Estimated by a model fitted to DFT

Im-3m Ta(100) on Pmmn TaNi3(001)
functional: ML-predicted r2SCAN+rVV10
work of separation (WoS): 4.73 J/m2